- PdTiTeO$_{6}$ in P$\bar{3}$1c: ML-DFT (r2SCAN) (remark: without LO-TO splitting) ω$_{max}$(Γ) 696 cm-1